Estimated by a model fitted to DFT

zinc-blende GaP, nearest-neighbor pair of Y in place of one Ga atom and substitutional Hf on the Ga sublattice by surrogate HSE06 -> binding energy when E_F lies at mid-gap 0.04 eV
wurtzite AlN in P63mc, extra, interstitial O atom beside Ga on the N site by ML-predicted HSE06 -> binding energy of the pair in charge state 0 2.28 eV